Surrogate-model predictions

{"formula": "Zr₃GeO₈(001) covered by SmRh(100)", "xc": "ML-predicted r2SCAN+rVV10", "remark": "this method failed a lab check: work of separation", "work of separation [J/m²]": 2.96}
{"formula": "XeF₂(101) covered by Ni₃B(001)", "xc": "ML-predicted r2SCAN+rVV10", "remark": "this method failed a lab check: work of separation", "work of separation [J/m²]": 1.92}